Estimates, from a fitted model

compound | ML-estimated ion-clamped dielectric constant
Ga0.94In0.06Sb: 15
GeCl: 5.0
Se0.95O0.05: 8
CdB2O4: 3.0
K3TeN3: 4.1
V2MnCaO7: 4.1
NdSnAsO: 11
N0.4Cl0.6F5: 2.2